Nb(110) on Sc2Si2O7(110) (thortveitite structure)
functional: ML-r2SCAN+rVV10 with HSE06 band edges
Schottky barrier to the conduction band: 1.6 eV